{"compound": "Na2CdSnSe2S2", "space_group": "C2, no. 5", "method": "ML-r²SCAN + spin-orbit coupling", "valence-band linear Rashba/Dresselhaus spin-splitting coefficient [eV Å]": 0.1608}
{"compound": "Ge14H14N4V2", "space_group": "P21/c, no. 14", "method": "ML-r²SCAN + spin-orbit coupling", "valence-band linear Rashba/Dresselhaus spin-splitting coefficient [eV Å]": 0.0000}
{"compound": "C4H3O2N2I", "space_group": "P21, no. 4", "method": "ML-r²SCAN + spin-orbit coupling", "valence-band linear Rashba/Dresselhaus spin-splitting coefficient [eV Å]": 0.1643}
{"compound": "lanthanum scandium molybdenum oxide LaScMo2O9", "space_group": "P1, no. 1", "method": "ML-r²SCAN + spin-orbit coupling", "valence-band linear Rashba/Dresselhaus spin-splitting coefficient [eV Å]": 0.0663}
{"compound": "CaSb2S4", "space_group": "C2", "method": "ML-r²SCAN + spin-orbit coupling", "valence-band linear Rashba/Dresselhaus spin-splitting coefficient [eV Å]": 0.0902}
{"compound": "FrCsPtSb2", "space_group": "Cmcm", "method": "ML-r²SCAN + spin-orbit coupling", "valence-band linear Rashba/Dresselhaus spin-splitting coefficient [eV Å]": 0.0000}
{"compound": "PtP2Se6", "space_group": "C2/m, no. 12", "method": "ML-r²SCAN + spin-orbit coupling", "valence-band linear Rashba/Dresselhaus spin-splitting coefficient [eV Å]": 0.0000}
{"compound": "CsSO3F", "space_group": "P21/c, no. 14", "method": "ML-r²SCAN + spin-orbit coupling", "valence-band linear Rashba/Dresselhaus spin-splitting coefficient [eV Å]": 0.0000}